Estimates, from a fitted model

# ML-estimated c lattice parameter [angstroms]
Bi$_{0.91}$Tb$_{0.09}$FeO$_3$ (R3c): 12.5
AgLuMgP$_2$ (P$\bar{3}$m1): 6.7
GeN (P4/mmm): 4.57
CeEu$_4$ (I$\bar{4}$m2): 9.3
aluminum monotelluride (P6$_3$/mmc): 11.4
TiAgBiTe4 (P-3m1): 14.8
B$_2$Er$_3$Ti$_{13}$ (P6/mmm): 4.81
Ru2GeAu2 (P4/mbm): 5.3
F$_{13}$H$_4$SbSr$_2$ (P4$_1$22): 9.7
Cr2GaC0.51N0.49 (P63/mmc): 14.8
MnMoO$_6$Sn (P321): 6.5
ErFe₆Si₆ (P6/mmm): 7.8
LaAl2Sn2 (I4/mmm): 9.1
Ag$_3$C$_6$CoKN$_6$ (P312): 8.2
BiKZn (P4/nmm): 8.4
Gd0.6Er0.4VO4 (I41/amd): 6.3